ML-r2SCAN+rVV10 gives Sb (0001) deposited on Y-ended YB2 (0001) (aluminium diboride structure) (remark: this method failed a lab check) a W_sep of 1.54 J m-2.